| formula | space group | case | theory | remark | result |
|---|---|---|---|---|---|
| 2L-CrTe | - | - | ML-r2SCAN+rVV10 | this method failed a lab check | work of separation W_sep 0.410 J/m² |
| GaP | F-43m | O on P's site | ML-r2SCAN | further charges may be stable | donor level (+/0) above E_v 1.21 eV |
| ZnRhSr2 | Cm | - | ML-r2SCAN+rVV10 | - | predicted band gap 0.00 eV |
| La-ended X1 oxyorthosilicate-structured La2SiO5(010) with an Al(001) overlayer | - | - | ML-r2SCAN+rVV10 | this method failed a lab check | W_sep 0.95 J/m² |
| amorphous aluminum barium magnesium silicon oxynitride (Ba/(Al+Ba+Mg+Si) = 0.17, Mg/(Al+Ba+Mg+Si) = 0.17, Si/(Al+Ba+Mg+Si) = 0.16, N/(N+O) = 0.13) | - | - | ML-r2SCAN+rVV10 | a learned potential made the glass | dens. 3.53 g cm⁻³ |
| (001) SnBaO surface | P4/nmm | - | ML-r2SCAN+rVV10 | - | vacuum work function 1.91 eV |
| (010) AgLaBaTe2S surface | Cmcm | from the bulk band edges | ML-HSE06 | - | ionization energy 3.60 eV |
| Li2MgSiS4 | I-42m | - | ML-r2SCAN+rVV10 | - | G-modulus 21.0 GPa |
| (01-11) Fe3Mn9Nd2 surface | P-3 | - | ML-RPBE | - | ΔE_OH* (RPBE) -1.51 eV |
| Mn3H10Hf2O5 | Pna21 | - | ML-r2SCAN+rVV10 | - | predicted band gap 2.24 eV |
| rhombohedral YI3(0001) on top of trigonal AlPO4(10-10) | - | - | ML-r2SCAN+rVV10 with HSE06 band edges | - | VBM of the film relative to the substrate 4.06 eV |
| SnNb3Dy4P6O30 | Pc | - | ML-HSE06 | - | high-frequency dielectric constant ε_∞ 3.30 |
| NiSr2SeO6 | I4/m | - | ML-HSE06 | - | high-frequency dielectric constant ε_∞ 4.00 |
| AgSrBaKF6 | Pnnm | - | ML-HSE06 | - | predicted band gap 4.80 eV |
| C9H21AuBr5As | Cc | - | ML-r2SCAN+rVV10 | - | effective mass of holes 7.6 m₀ |
| Al5Sc3O12 | R-3 | - | ML-r2SCAN+U | - | enthalpy of formation -3.55 eV/atom |